Estimated by a model fitted to DFT

[surrogate r2SCAN+rVV10] Co2FeAl(111)/Ti2GaC(0001) interface: separation work = 4.7 J/m²
[surrogate r2SCAN+rVV10] ZrSe3(001)/ZnGeP2(110) interface: separation work = 0.4 J/m²
[surrogate r2SCAN+rVV10] Cmcm TiSi2(001) on P21/c LaVO4(001) (remark: this method failed a lab check: work of separation): separation work = 0.9 J/m²
[surrogate r2SCAN+rVV10] CoSn(0001)/Al(111) interface: separation work = 3.4 J/m²